Estimates, from a fitted model

For each compound: ML-estimated coefficient of thermal expansion [10⁻⁶/K]; ML-estimated Debye temperature [kelvins]; ML-estimated temperature of fusion [kelvin]; ML-estimated modulus of compression [GPa]; ML-estimated hardness [GPa]
Al0.75Fe3S0.25O0.95: 11.7 473 1565 170 8.2
Ba2BNbS6 (C2/m): 17.2 243 1390 38.1 2.66
LuHO2: 10.1 373 1680 106 6.1
KYbTiS4: 18.2 232 1334 37.8 2.48
La4Si2Se3O7: 9.5 341 1932 101 5.9
LaAgIn2: 16.9 212 1228 63 2.21
Ti1.88Mn1.12: 11.7 436 1600 130 6.4
Zn3HgTeSe3: 7.2 217 1371 58 1.28
Mg3(AsO4)2: 9.0 516 1654 82 5.8
Fe0.5Mn0.5: 12.5 448 1645 136 4.45
Ba4Al6SO16: 8.5 406 1918 81 6.4
LuZn4Si2AsO12: 6.3 453 1603 130 7.9
Rb2ZrAs2O6: 21.6 299 1225 43.2 3.04
Sr3O4: 13.9 379 1797 89 4.52
Ag2AsClO3: 15.5 183 847 53 1.29
Cl3KSn: 30.3 168 526 16.7 0.439
KGaTe2: 27.5 164 1040 19.9 1.04
Er0.9Nd0.1: 11.6 181 1602 43.5 0.63
BaYb4Se7: 14.1 205 1716 61 2.42
Pb0.9Cd0.1Te: 20.6 167 1115 40.8 0.430
K2PrIn4F17: 18.5 292 1091 55 2.14
RbHf2LuO6: 6.6 429 2538 154 10.1
MgGa2SnSe6: 9.4 213 1098 34.2 2.82
Tb2W4O11: 7.3 404 2022 172 9.8
Te0.9Se0.1: 26.1 152 667 20.3 0.83
TiC0.23N0.77: 9.0 920 3230 289 23.0